Neural-network predictions for materials that may not exist.

Formula	Space group	Theory	Remark	Result
Ta(Bi) alloy at 900 K	-	ML-r2SCAN	-	grain boundary segregation free energy -0.69 eV
Ga₂SeS₂	No. 109	ML-r2SCAN+rVV10	without LO-TO splitting	highest-frequency Γ mode without LO–TO splitting 400 cm^-1